the crystalline Ti$_{3}$WN$_{4}$/a-HfO$_{2}$ interface was studied in ML-r²SCAN (remark: a learned potential made the glass; this method failed a lab check), where its effective work function of the metal on the dielectric equals 3.7 eV.